Si(110) with a MnIr(112) overlayer
functional: ML-r2SCAN+rVV10 with HSE06 band edges
remark: this method failed a lab check
electron barrier height: 0.69 eV

MoO$_3$(100) with a PdCoO$_2$(0001) overlayer
functional: ML-r2SCAN+rVV10 with HSE06 band edges
remark: this method failed a lab check
electron barrier height: 0.27 eV